# Learned estimates of DFT results for materials that may not exist (not calculations)

| formula | theory | remark | result |
|---|---|---|---|
| Sc2C (0001)/NiSi (111) interface | ML-r2SCAN+rVV10 | this method failed a lab check | ideal work of separation (W_sep) 3.61 J/m2 |
| amorphous Co49Fe18Ti24Zr9 | ML-r2SCAN meta-GGA | a learned potential made the glass | formation energy per atom -0.08 eV per atom |